## Pb2TeS [R-3m], (10-14) surface
ML-r2SCAN+rVV10 results
VBM depth below vacuum: 4.64 eV

## K3SnSb3 [No. 8]
ML-r2SCAN+rVV10 results
formation energy per atom: -0.49 eV per atom

## TaRu(101) [P4/mmm]/SiO2(01-11) [P3221] interface
ML-r2SCAN+rVV10 results
remark: this method failed a lab check
separation work: 2.34 J/m²

## interface of Al0.5Ga0.5As0.0625Sb0.9375 with In0.5Al0.5As0.625Sb0.375 on a (001) GaSb substrate
ML-HSE06 with spin–orbit coupling results
remark: this method failed a lab check
conduction band step from the first layer to the second layer: -0.53 eV

## Cs2Pd3Se4 [No. 69], cesium antisite on the selenium site (CsSe)
ML-r2SCAN with HSE06 band edges results
remark: further charges may be stable
transition level ε(0/−) measured from the VBM: 1.05 eV

## Ge4Se3S [P-1]
ML-r2SCAN+rVV10 results
valence-band hole effective mass: 0.69 mₑ

## Ba2ZnBeN [No. 11]
ML-r2SCAN+rVV10 results
formation energy per atom: -0.45 eV per atom

## Ba2PdSi3 [No. 69]
ML-DFT (r2SCAN) results
ħω_p: 2.65 eV

## Nb2W3Mo2 [No. 139]
ML-DFT (r2SCAN) results
estimated E_gap: 0.00 eV

## two-layer Bi2CuS4
ML-r2SCAN+rVV10 results
remark: this method failed a lab check
interfacial work of separation: 0.383 J/m²

## amorphous Zr0.7V0.3O2.15 on SiGe3
ML-r2SCAN with hybrid band edges results
remark: a learned potential made the glass; this method failed a lab check
electron injection barrier: 1.07 eV

## amorphous 74.5SiO2·23.5TiO2·2Y2O3
an ML model of a learned potential results
mass per unit volume: 2.53 g/cm³